Properties predicted by machine learning for known or invented materials (not calculations):

We ran ML-r2SCAN on Pd in Ta at 550 K and found that its free energy of segregation to grain boundaries is -0.54 eV.
We ran ML-r2SCAN on Ag with Cl in solid solution (600 K) and found that its free energy of segregation to grain boundaries is -0.49 eV.